Surrogate-model predictions

formula, method, remark, interfacial work of separation [J m⁻²]
Tm (10-10) with an Ag3Sn (100) overlayer, ML-r2SCAN+rVV10, -, 2.5
I4/mmm RbAgO(110) on Pmc21 AlGaN2(100) [wurtzite (11-20)], ML-r2SCAN+rVV10, -, 0.64
Sc(0001) on SrO(001) (rock salt structure), ML-r2SCAN+rVV10, this method failed a lab check: a work of adhesion's change between two substrates, 1.23
AgMg(110) on BaWO4(101) (scheelite structure), ML-r2SCAN+rVV10, this method failed a lab check: a work of adhesion's change between two substrates, 0.47
CoSi (111) with a MgAu (100) overlayer, ML-r2SCAN+rVV10, -, 2.99
LiZn (100) with a GdSb (100) overlayer, ML-r2SCAN+rVV10, -, 1.73
CdBr2 (0001) [4H polytype] with a PrB6 (111) overlayer, ML-r2SCAN+rVV10, this method failed a lab check: work of separation, 0.27
Fm-3m Ag(110) on Pca21 CoAsS(010), ML-r2SCAN+rVV10, this method failed a lab check: work of separation, 1.23
t-ZrO2 (100) with a LiCl (100) overlayer, ML-r2SCAN+rVV10, -, 1.08
P4/mbm Nb3Si2(110) on I4/mcm W5Si3(110), ML-r2SCAN+rVV10, -, 4.74
ZnGeAs2 (110) with a CuGaSe2 (110) overlayer, ML-r2SCAN+rVV10, -, 1.36
P63/mmc Ti2AlC(0001) on Pm-3m YMg(111), ML-r2SCAN+rVV10, -, 2.81
Im-3m Nb(111) on P63/mmc Ho(0001), ML-r2SCAN+rVV10, -, 3.37
Al (110) with an YNi2 (110) overlayer, ML-r2SCAN+rVV10, -, 3.98
SrS2 (112) with a ThCl4 (101) overlayer, ML-r2SCAN+rVV10, -, 0.71
CdSiAs2 (110) with a LaVO4 (010) overlayer, ML-r2SCAN+rVV10, -, 0.93
HfH2 (101) with a NiMnSb (110) overlayer, ML-r2SCAN+rVV10, -, 2.12
Al (111) with a tetragonal MoO2 (001) overlayer, ML-r2SCAN+rVV10, -, 2.08
Fm-3m HfC(100) on I4/mmm Ba2ZrO4(001), ML-r2SCAN+rVV10, this method failed a lab check: work of separation, 0.65
Ni3P (110) with a CrB (010) overlayer, ML-r2SCAN+rVV10, -, 3.83
YAg (110) with a TiC (100) overlayer, ML-r2SCAN+rVV10, -, 2.37
KPrO2 (10-14) with a Nb3Ge (100) overlayer, ML-r2SCAN+rVV10, this method failed a lab check: work of separation, 1.26
hexagonal CdSe (11-20) with a PdCoO2 (01-15) overlayer, ML-r2SCAN+rVV10, this method failed a lab check: work of separation, 1.33
Pmmn TaNi3(001) on Pmmn CuTe(001), ML-r2SCAN+rVV10, -, 1.61